Neural-network predictions for real and hypothetical materials (not calculations):

Calculations on Pt$_{2}$AgZn$_{3}$(001) (P4/mmm) with ML-r²SCAN yield a work function of 4.1 eV.
With ML-r²SCAN on a learned potential's paths, we obtain for interstitial Ti diffusion in Ti$_{5}$Rh (C2/m) (path: the easiest) a migration barrier of 0.2 eV.
With an ML model of a dielectric-dependent hybrid with spin–orbit coupling, we obtain for the interface of β-(Al$_{x}$Ga$_{1-x}$)$_{2}$O$_{3}$ (x = 0.75) with β-(Al$_{x}$Ga$_{1-x}$)$_{2}$O$_{3}$ (x = 0.625) on β-Ga$_{2}$O$_{3}$(010) (remark: this method failed a lab check) a conduction band offset ΔE$_{c}$ (positive if lower in the first layer) of -0.2 eV.
Calculations on interstitial B in InBN2 (I-42d) with ML-r²SCAN with HSE06 band edges (remark: further charges may be stable) yield a (1+/0) level relative to the valence band maximum of 2.5 eV.
With ML-r²SCAN+rVV10, we obtain for amorphous Te$_{0.54}$La$_{0.33}$Ta$_{0.13}$O$_{1.9}$ (remark: a learned potential made the glass) an elastic modulus of 51 GPa.
Calculations on Ti$_{6}$RhZn (Pm$\bar{3}$) with ML-r²SCAN yield a shear elastic modulus of 40 GPa.
Calculations on amorphous Te47Si23Mg21P9 oxide with ML-r²SCAN+rVV10 (remark: a learned potential made the glass) yield a formation energy E$_{f}$ of -2.0 eV/atom.
With ML-r²SCAN, we obtain for SrCaPd$_{2}$(001) (P4/mmm) a surface energy of 0.8 J/m^2.
With ML-r²SCAN, we obtain for Ti$_{4}$Ge$_{2}$Sb$_{3}$Au$_{3}$O$_{24}$(001) (P1) a surface energy of 0.8 J/m^2.
Calculations on GdMgIn (P$\bar{6}$2m) with ML-r²SCAN yield a predicted band-gap energy of 0.0 eV.
With ML-HSE, we obtain for the Zr$_{P}$ defect in MnP$_{2}$ (P2$_{1}$/c) (remark: further charges may be stable) a (0/1-) level relative to the valence band maximum of 0.6 eV.
With ML-r²SCAN with HSE06 band edges, we obtain for the Ti$_{Si}$ defect in Si$_{3}$N$_{4}$ (P31c) (at the defect's most favorable μ limit) (remark: further charges may be stable) a defect formation energy with E$_{F}$ halfway between the VBM and CBM of 1.4 eV.